Crystal & Space group & System & Method & Defect formation enthalpy ΔHf [eV] \\
\hline
ordered Sb2Te0.75S2.25 & P-1, no. 2 & neutral vacant Te site (VTe), Te-rich limit & ML-r²SCAN+rVV10 & 1.11 \\